Estimates, from a fitted model

# ML-estimated melting point [K]; ML-estimated mean atomic volume [Å³/atom]; ML-estimated thermal conductivity k [W m⁻¹ K⁻¹]
Si3Ag2In is 883 19.17 14.3
K6RbY2I13 is 836 44.9 0.54
tetragonal Sr2ZnIr2O7 (P-421m) is 1634 12.92 2.36
IAu2 is 779 27.3 1.55
Y2Ru17 is 2158 15.04 23.3
CuI2 is 649 32.1 1.48
Ca2I3Br is 1024 38.7 1.35
NdYO3 is 2451 14.72 2.53